Properties predicted by machine learning for known or invented materials.

silver aluminum sulfide (11-23) surface in No. 166 | ML-r2SCAN+rVV10 | ionisation energy 6.12 eV